A fitted model's guesses:

Q: What does ML-r2SCAN give for potassium in hexagonal close-packed cobalt at 400 K?
A: The free energy of segregation to grain boundaries is -1.77 eV.

Q: What does ML-r2SCAN give for a solid solution of oxygen in copper at a temperature of 650 K?
A: The free energy of segregation to grain boundaries is -0.83 eV.

Q: What does ML-r2SCAN give for Mn in Ag at 900 K?
A: The free energy of segregation to grain boundaries is -0.01 eV.

Q: What does ML-r2SCAN give for La in Co at 600 K?
A: The free energy of segregation to grain boundaries is -1.98 eV.

Q: What does ML-r2SCAN give for a solid solution of gallium in aluminum at a temperature of 900 K?
A: The free energy of segregation to grain boundaries is -0.24 eV.

Q: What does ML-r2SCAN give for a solid solution of vanadium in palladium at a temperature of 700 K?
A: The free energy of segregation to grain boundaries is -0.08 eV.

Task: estimate the ML-r2SCAN result for Au in Cu at 550 K.
Answer: free energy of segregation to grain boundaries -0.33 eV

Task: estimate the ML-r2SCAN result for Ca in Cu at 650 K.
Answer: free energy of segregation to grain boundaries -1.36 eV

Task: estimate the ML-r2SCAN result for a solid solution of scandium in copper at a temperature of 700 K.
Answer: free energy of segregation to grain boundaries -0.80 eV

Task: estimate the ML-r2SCAN result for a solid solution of rhenium in aluminum at a temperature of 800 K.
Answer: free energy of segregation to grain boundaries -0.29 eV

Task: estimate the ML-r2SCAN result for F in Cu at 850 K.
Answer: free energy of segregation to grain boundaries -0.90 eV

Task: estimate the ML-r2SCAN result for a solid solution of zinc in rhodium at a temperature of 850 K.
Answer: free energy of segregation to grain boundaries -0.24 eV

Task: estimate the ML-r2SCAN result for V in Ti at 650 K.
Answer: free energy of segregation to grain boundaries -0.24 eV

Task: estimate the ML-r2SCAN result for a solid solution of indium in molybdenum at a temperature of 700 K.
Answer: free energy of segregation to grain boundaries -0.91 eV

Q: What does ML-r2SCAN give for O in Au at 800 K?
A: The free energy of segregation to grain boundaries is -0.35 eV.

Task: estimate the ML-r2SCAN result for V in Mo at 550 K.
Answer: free energy of segregation to grain boundaries -0.02 eV

Q: What does ML-r2SCAN give for a solid solution of molybdenum in cobalt at a temperature of 650 K?
A: The free energy of segregation to grain boundaries is -0.28 eV.

Q: What does ML-r2SCAN give for a solid solution of indium in platinum at a temperature of 650 K?
A: The free energy of segregation to grain boundaries is -0.17 eV.

Task: estimate the ML-r2SCAN result for Ge in Cu at 550 K.
Answer: free energy of segregation to grain boundaries -0.39 eV

Q: What does ML-r2SCAN give for a solid solution of manganese in nickel at a temperature of 650 K?
A: The free energy of segregation to grain boundaries is -0.21 eV.

Q: What does ML-r2SCAN give for S in Pt at 550 K?
A: The free energy of segregation to grain boundaries is -1.23 eV.

Task: estimate the ML-r2SCAN result for a solid solution of calcium in ruthenium at a temperature of 750 K.
Answer: free energy of segregation to grain boundaries -1.13 eV

Task: estimate the ML-r2SCAN result for Pd in Al at 850 K.
Answer: free energy of segregation to grain boundaries -0.37 eV

Task: estimate the ML-r2SCAN result for a solid solution of aluminum in tantalum at a temperature of 900 K.
Answer: free energy of segregation to grain boundaries -0.62 eV

Q: What does ML-r2SCAN give for Sb in Cu at 800 K?
A: The free energy of segregation to grain boundaries is -0.71 eV.

Q: What does ML-r2SCAN give for a solid solution of oxygen in aluminum at a temperature of 400 K?
A: The free energy of segregation to grain boundaries is -0.37 eV.

Q: What does ML-r2SCAN give for Ti in Cu at 550 K?
A: The free energy of segregation to grain boundaries is -0.44 eV.

Task: estimate the ML-r2SCAN result for a solid solution of tungsten in aluminum at a temperature of 400 K.
Answer: free energy of segregation to grain boundaries -0.37 eV

Q: What does ML-r2SCAN give for Re in Cu at 700 K?
A: The free energy of segregation to grain boundaries is -0.26 eV.

Q: What does ML-r2SCAN give for a solid solution of chromium in gold at a temperature of 900 K?
A: The free energy of segregation to grain boundaries is -0.09 eV.

Task: estimate the ML-r2SCAN result for a solid solution of strontium in copper at a temperature of 600 K.
Answer: free energy of segregation to grain boundaries -1.97 eV

Task: estimate the ML-r2SCAN result for I in Cu at 750 K.
Answer: free energy of segregation to grain boundaries -1.27 eV